Estimates for ideal, clean interfaces

Calculations on TaN(10-11) [P-62m]/hexagonal Ni3N(11-21) with ML-estimated r²SCAN+rVV10 yield a separation work of 3.46 J m⁻².
Calculations on hexagonal Zn(0001)/rock-salt LaBi(100) with ML-estimated r²SCAN+rVV10 yield a separation work of 1.09 J m⁻².
With ML-estimated r²SCAN+rVV10, we obtain for W(110) on TiSi2(111) (C49 structure) (remark: this method has passed no lab check, and failed one on pairs that react) an ideal work of separation (W_sep) of 4.28 J m⁻².
Calculations on hexagonal Ni3N(10-11)/trigonal Tm2O2S(0001) with ML-estimated r²SCAN+rVV10 (remark: this method failed a lab check: work of separation) yield a separation work of 1.96 J m⁻².